formula; space group; case; method; remark; result
AlB2(0001) (P6/mmm) contact to Bi2MgO6(110) (P42/mnm); -; -; ML-r2SCAN+rVV10 with HSE06 band edges; this method failed a lab check; Schottky barrier height for electrons -0.91 eV
In(101) (I4/mmm)/NiSb2(010) (Pnnm) stack; -; -; ML-r2SCAN+rVV10; this method failed a lab check; interfacial work of separation 1.15 J/m²
CaMoO4(001) (scheelite type)/Ti(0001) interface; -; -; ML-r2SCAN+rVV10 with HSE06 band edges; -; Schottky barrier height for electrons 0.58 eV
Tb5SnTe5; C2/m; -; ML-r2SCAN meta-GGA; -; bulk modulus B0 51.4 GPa
glassy Sr0.37La0.32Zr0.31O1.47; -; -; ML-r2SCAN meta-GGA; a learned potential made the glass; DC dielectric constant 19.9
ZnTiSb2O6; P1; Sb vacancy diffusion, ion charge: 2, path: the easiest; ML-HSE06 on a learned potential's paths; -; migration barrier 1.44 eV
amorphous Si38Se62; -; -; ML-r2SCAN+D3; a learned potential made the glass; energy of formation (E_form) -0.37 eV/atom
RhGa on ZnS(001); -; -; ML-r2SCAN with HSE06 band edges; this method failed a lab check; Schottky barrier height for electrons 1.45 eV
glassy Se0.64La0.36; -; -; ML-r2SCAN with HSE06's shift; "a learned potential made the glass; this method failed a lab check"; estimated Tauc gap 2.45 eV
Sc2Ti2V4Ag4S15; P1; -; ML-TASK; -; estimated energy gap 0.32 eV
ZrTe(10-11) (P-6m2) contact to Mg2Ge(111) (Fm-3m); -; -; ML-r2SCAN+rVV10 with HSE06 band edges; this method failed a lab check; Schottky barrier height for electrons -0.03 eV
Nd2Nb5CuTe8; C2/m; -; ML-r2SCAN meta-GGA; -; bulk resistivity at room temperature 212 micro-ohm cm
MgBi2O4; Cmcm; -; ML-HSE06 hybrid DFT; -; optical permittivity ε_opt 5.73
TaY on a ZrO2 substrate, with 2 O/nm² at the interface; -; -; ML-r2SCAN meta-GGA; "a learned potential made the glass; this method failed a lab check"; effective work function of the metal on the dielectric 3.53 eV
bismuth-II; -; dilute Sc impurity; ML-r2SCAN+rVV10; -; dissolution energy from the elemental solute -0.58 eV
Tb3CuSnS7; P63; substitutional Mg on the Sn site (Mg_Sn); ML-r2SCAN with HSE06 band edges; "further charges may be stable; 4f levels left out"; acceptor level (0/1-) above Ev 0.43 eV
4H-SiC/InAlO3 interface; -; -; ML-r2SCAN with hybrid band edges; "a learned potential made the glass; this method failed a lab check"; conduction band offset (CBO, InAlO3 relative to 4H-SiC) -1.41 eV
glassy K0.52Al0.48O0.98; -; -; ML-r2SCAN meta-GGA; a learned potential made the glass; DC dielectric constant 7.9
glassy Zr0.74Al0.24Hf0.02O1.88; -; -; ML-r2SCAN with HSE06's shift; "a learned potential made the glass; this method failed a lab check"; estimated Tauc gap 5.21 eV
ZnP2O6; C2/c; -; ML-r2SCAN meta-GGA; -; lattice contribution to the thermal conductivity at 300 K (directional average, single isotope per element, r2SCAN + BTE) 3.9 W/(m K)
Ge5V3O; P63/mcm; (0001) surface; ML-r2SCAN meta-GGA; -; surface energy σ 0.82 J/m²
MoO2(101) (P42/mnm) contact to Ba2SnO4(001) (I4/mmm); -; -; ML-r2SCAN+rVV10 with HSE06 band edges; this method failed a lab check; Schottky barrier height for electrons 0.53 eV
Ba2LaBiO6; C2/m; F on O's site; ML-r2SCAN with HSE06 band edges; further charges may be stable; acceptor level (0/1-) above Ev 2.69 eV
Ag2ZnRuO4; C2/c; -; ML-r2SCAN meta-GGA; -; hole mass 3.07 m_e
melt-quenched amorphous Ti0.5Al0.31P0.19; -; -; ML-r2SCAN meta-GGA; a learned potential made the glass; gravimetric density 4.02 g/cm^3
olivine-type sodium tetrachlorozincate; -; -; ML-r2SCAN meta-GGA; -; optical permittivity ε_opt 2.45
Cs2O; I4/m; Cs and O on each other's sites, charge: 0; ML-r2SCAN meta-GGA; -; formation energy of a pair of neighbouring anti-site defects 4.58 eV
1L-MoS2 on a Zn(10-10) electrode; -; -; ML-r2SCAN+rVV10; -; Wad (unrelaxed) 0.43 J/m²
ZnAl5As6; P31m; -; ML-r2SCAN meta-GGA; -; bulk resistivity at room temperature 39.7 micro-ohm cm
SrLaIn4; F-43m; -; ML-r2SCAN meta-GGA; -; plasma energy 3.97 eV
CeO2; Pnma; (001) surface; ML-r2SCAN meta-GGA; -; VBM depth below vacuum 6.14 eV
InGaAs2/La0.7Si0.3O1.65 interface; -; -; ML-r2SCAN with hybrid band edges; "a learned potential made the glass; this method failed a lab check"; conduction band offset (CBO, La0.7Si0.3O1.65 relative to InGaAs2) 3.28 eV